| Crystal | Functional | Remark | Result |
|---|---|---|---|
| orthorhombic RuAs2 (010) covered by trigonal Mg3Nb6O11 (0001), coincidence cell 3 | ML-r²SCAN+rVV10 with HSE06 band edges | - | valence-band edge of Mg3Nb6O11 above that of RuAs2 0.4 eV |
| Cmc21 Ge2ON2(110) on P63/mmc LaSeF(10-12), fit 2 | ML-r²SCAN+rVV10 with HSE06 band edges | - | valence-band edge of Ge2ON2 above that of LaSeF -1.4 eV |
| tetragonal PrSF (001) covered by cubic Rb2O (110) | ML-r²SCAN+rVV10 with HSE06 band edges | 4f levels left out | valence-band edge of Rb2O above that of PrSF 1.5 eV |
| cubic InP (111)B covered by tetragonal MnO2 (100), coincidence cell 2 | ML-r²SCAN+rVV10 with HSE06 band edges | - | valence-band edge of MnO2 above that of InP -1.1 eV |